# Predictions of a model fitted to DFT for known or invented materials (not calculations)

ML-r2SCAN run on W5CoRh6 (Immm) finished: theoretical density = 15.7 g/cm3